Machine-learning estimates for real and hypothetical materials

crystal  symmetry  theory  remark  result
amorphous Al2O3/crystalline WIn interface  -  ML-r²SCAN  a learned potential made the glass  work of separation with slabs frozen at the interface geometry 0.94 J m⁻²
monoclinic Ag2CuAsO4  C2, #5  ML-r²SCAN  -  bulk modulus B0 75 GPa